Estimated by a model fitted to DFT

monoclinic zirconium oxide (P2<sub>1</sub>/c, #14), Na<sub>Zr</sub>-La<sub>Zr</sub> associate by ML-DFT-HSE06 => E<sub>b</sub> for (La<sub>Zr</sub>-Na<sub>Zr</sub>)<sup>-</sup> formed from La<sub>Zr</sub><sup>0</sup> + Na<sub>Zr</sub><sup>-</sup> (positive means attraction) 0.93 eV
rutile TiO2 (P42/mnm), Na on Ti's site next to Ta on Ti's site by surrogate DFT-HSE06 (remark: shallow levels aren't counted) => donor level (+/0) above E<sub>v</sub> 0.28 eV
rock-salt titanium monocarbide, vacancy-mediated Nb diffusion on the Ti sublattice by ML-DFT-r2SCAN => migration barrier 5.44 eV
α-gallium(III) nitride, N<sub>i</sub>-V<sub>Ga</sub> associate by ML-predicted DFT-HSE06 => E<sub>b</sub> for (V<sub>Ga</sub>-N<sub>i</sub>)<sup>-</sup> formed from V<sub>Ga</sub><sup>2-</sup> + N<sub>i</sub><sup>+</sup> (positive means attraction) 3.82 eV